Estimated by a model fitted to DFT

crystal & space group & case & theory & remark & result \\
\hline
monoclinic HfO2 & P21/c & Ag on Hf's site next to interstitial O & estimated HSE06 & shallow levels aren't counted & E(+1/0) − E_VBM 0.97 eV \\
4H-SiC & P63mc & Be on the Si sublattice immediately neighbouring one Mg atom in place of a host C atom & surrogate HSE06 & shallow levels aren't counted & transition level above valence band (-1/-2) 2.16 eV \\
α-quartz SiO2 & - & nearest-neighbor pair of a carbon interstitial and carbon on the oxygen site & ML-predicted HSE06 & shallow levels aren't counted & energy of the -1/-2 transition above the valence band top 6.99 eV \\
monoclinic ZrO2 & - & B_Zr-Mn_Zr pair & ML-HSE06 & shallow levels aren't counted & E(0/-1) − E_VBM 1.57 eV \\